To the reader: each result here is what a machine-learned model estimates the named functional would give, not a calculation or measurement. Some random noise has been added.

The value we adopt for the surrogate r2SCAN segregation energy per dopant atom of an interface between TaB2 and Si(110) containing the S_Si substitutional defect (remark: an idealized interface) is about -3.0 eV.
In this work, the defect-pair binding energy (all species neutral, positive for attraction) for the nearest-neighbour configuration of substitutional Zr on the Ce site and Nb at an interstitial site in CeO2 at the surrogate HSE06 level is 1.20 eV.
Evaluating the interfacial work of separation (both surfaces relaxed, impurity retained by the one that binds it more strongly) for an interface holding B at 1/2 monolayer coverage between Ni(111) and corundum-type Ga2O3(0001) (remark: not checked against measurements) with surrogate r2SCAN gives 2.9 J/m2.
As for Sn substituting for Ge paired with vanadium at an interstitial site at nearest-neighbour distance in germanium, the binding energy (neutral pair relative to its separate neutral parts, positive if bound) with surrogate HSE06 comes out at 0.4 eV.
Surrogate HSE06 neutral-pair binding energy (positive when the pair is more stable than its separate neutral parts) for Si with Cd on the Si sublattice sitting right next to interstitial Mn: about 2.3 eV.
When the Sb-on-Ge substitution and the N-on-Ge substitution in adjacent positions in the SiGe (F-43m) lattice (remark: all defects neutral) is treated with surrogate HSE06, the defect-pair binding energy is 0.7 eV.
Next is a defect pair in SiGe with one Zn atom in an interstitial position next to substitutional Se on the Si site, where surrogate HSE06 puts the binding energy (drop in energy from two distant neutral defects to one neutral pair) at 1.5 eV.
Density functional theory with surrogate HSE06 puts the neutral-pair binding energy (positive when the pair is more stable than its separate neutral parts) for a defect pair in ZnSe (F-43m) with a single Fe interstitial next to substitutional Ge on the Zn site at 1.5 eV.
At the surrogate HSE06 level, the pair dissociation energy (energy needed to split the neutral pair into isolated neutral defects) for an interstitial W atom with a single P atom replacing Si as its nearest neighbour in SiGe, ordered as zinc blende (the real alloy is random) is 0.3 eV.
Surrogate HSE06 puts the trap binding energy (last interstitial only, all species neutral, positive if trapped) for an extra N atom between lattice sites held at the Al2V complex in Ge (Fd-3m) at about 4.6 eV.
For Li at an interstitial site held at a dopant-vacancy complex of composition Ge4V in silicon, the interstitial trapping energy (energy before capture minus energy after, neutral charge states throughout) expected from surrogate HSE06 is about 1.84 eV.
